Approximate values from a learned model.

Formula	Symmetry	Method	Intraband plasma frequency [eV]
CoIrPtSb8Se	Cmmm	ML-r²SCAN	2.2
IrRuS4	P21/c	ML-r2SCAN+rVV10	2.5